Rough figures, taken from calculations and perturbed at random

Compound; Symmetry; System; Theory; Remark; Result
β-Si3N4; #176; migration of the arsenic interstitial, 1+ charge state; approximate DFT-r2SCAN; -; migration barrier along [0 0 1] 0.21 eV
GeO2; P42/mnm; Si migration by the interstitial mechanism, rutile, charge +2; approximate DFT-HSE06; At the lowest form or the saddle a carrier is only weakly bound, and spreads over much of the supercell; migration barrier along [0 0 1] 1.88 eV
hcp Ti; #194; aluminum–vacancy pair moving on the titanium sublattice; approximate DFT-r2SCAN; -; Em in the (0 0 1) plane 1.19 eV
C; Fd-3m; B migration by the vacancy mechanism, diamond-cubic, on C's site, paired with a vacancy of C, charge -1, unpaired electrons: 2; approximate DFT-r2SCAN; -; 3D migration barrier 4.75 eV